an ML model of a dielectric-dependent hybrid + SOC predicts that the YInO3/AgNbO3 heterojunction, pseudomorphic on LaScO3(001) (remark: this method failed a lab check) has an electron barrier from the first layer into the second of -1.84 eV.
ML-r²SCAN gives cubic ScSn2 (space group Fd-3m, cubic) a plasma frequency of 4.70 eV.